Task: estimate the ML-r²SCAN result for a neutral La vacancy in Sr3La2O6 (space group I4/mmm) (La-rich).
Answer: unrelaxed defect formation energy 14 eV

Q: What does ML-r2SCAN+rVV10 give for tetragonal Ag2Se (silver selenide) (space group P4/nmm) (for T = 300 K)?
A: The 90% thermal conductivity accumulation frequency is 117 cm⁻¹.

Task: estimate the ML-r2SCAN+rVV10 result for W(110)/ZrC(110).
Answer: equilibrium interface separation d_eq 1.6 angstrom

Q: What does ML-r2SCAN+U+rVV10 give for orthorhombic InS2H (space group Cmc21) (for T = 300 K)?
A: The median MFP of heat-carrying phonons is 43 nm.

Task: estimate the ML-r²SCAN result for triclinic Au3Ni2Pd6 (space group P-1).
Answer: estimated E_gap with SO coupling 0.0 eV

Q: What does ML-HSE06 give for SrTh2SiNb2O12 (space group C2/c)?
A: The estimated direct band gap is 5.2 eV.

Task: estimate the ML-r²SCAN result for monoclinic CrTa4V (space group C2/m).
Answer: R(650 nm) 54 %

Q: What does ML-r²SCAN give for rhombohedral Ga2In3Zn4Sc6Mg3 (space group R3m)?
A: The reflectivity at the bottom of the spectral dip is 48 %.